Formula  Symmetry  Theory  Electronic polarizability αe [Å³ per formula unit]
Ba₁₅Te₁₂SeS₂  P2₁/c, #14  ML-r2SCAN and r2SCAN+rVV10  85
Sr₂Ti₇O₁₆  I4₁/amd, #141  ML-HSE06  41.6
KSbF6  R-3  ML-HSE06  6.8
CoZr₃F₁₅  R3̄c, #167  ML-r2SCAN+U and HSE06  20.5
Ca₃LuSbS₇  I4mm, #107  ML-r2SCAN+U and HSE06  41.2
KNa3Cl4  Cmmm  ML-HSE06  14.2
FeTh2Te5  C2/c  ML-r2SCAN and HSE06  45.3
PbGe₃O₉  Cc, #9  ML-HSE06  20.5
Y₂Mn₄S₂BrO₁₅  P1̄, #2  ML-r2SCAN+U and HSE06  32.2
CsYW₂O₈  C2/c, #15  ML-HSE06  19.8
LaInN₂  R3̄m, #166  ML-HSE06  9.9
KRb2MoF6  Fm-3m  ML-HSE06  11.6